Estimated by a model fitted to DFT

{"compound": "4H-SiC", "space_group": "P63mc", "system": "Cl on C's site next to S on C's site", "method": "ML-HSE", "remark": "shallow levels aren't counted", "charge-state transition level (5+/4+) referenced to the VBM [eV]": 1.02}